A fitted model's guesses.

At the ML-RPBE level, the Rb₁₅V₅Se₃S₂O₁₅ (101) surface (space group Pbcm) shows a RPBE-calculated adsorption energy E_ads for OH of 0.12 eV.
At the ML-r2SCAN level, KYHfCr6S13 (space group Pm) shows an optical dielectric constant of 7.46.
According to ML-HSE06, a N self-interstitial in SmYMo₂N₆ (space group C2/c) (remark: further charges may be stable; 4f levels left out) has a (+1/0) charge transition level above the VBM of 1.51 eV.
At the ML-r²SCAN+rVV10 level, cubic TiRu(111)/hexagonal CaIn₂P₂(0001) (remark: this method failed a lab check) shows a work of separation of 3.13 J/m^2.
At the ML-r²SCAN+rVV10 with HSE06 band edges level, Fm-3m Rb2PbCl6(100) on Fm-3m CdF2(111) shows a band offset VBM(Rb₂PbCl₆) − VBM(CdF₂) of 2.05 eV.
At the ML-r²SCAN with hybrid band edges level, B₀.₈Hf₀.₂O₁.₃₇N₀.₁₅ on a 4H-SiC substrate (remark: a learned potential made the glass; this method failed a lab check) shows a conduction band discontinuity (B₀.₈Hf₀.₂O₁.₃₇N₀.₁₅ relative to 4H-SiC) of 2.43 eV.
At the ML-r²SCAN with HSE06 band edges level, O vacancy in Ni2BiSbO6 (space group C2/m) (remark: further charges may be stable) shows a (0/-1) charge transition level above the VBM of 2.94 eV.
According to ML-r2SCAN, the amorphous SiO₂/HfO₂ interface modified by an oxide layer of 75 at.% Li and 25 at.% Nb on a cation basis (remark: a learned potential made the glass; this method failed a lab check; the HfO2 is largely crystalline) has a ΔVt of -0.805 V.
According to ML-r2SCAN, Sr₄Nb₃VO₁₄ (space group Cm) has a me* of 1.03 m_e.
At the ML-r2SCAN level, the Ba₂LaCu₄O₈ (110) surface (space group Cmmm) shows a workfunction of 4.26 eV.
According to ML-r2SCAN, Ta3Au2 (space group P4/mmm) has a modulus of elasticity in shear of 63 GPa.
According to ML-r²SCAN+U, CaCo2(P2O7)2 (space group P1) has a me* of 23.3 m_e.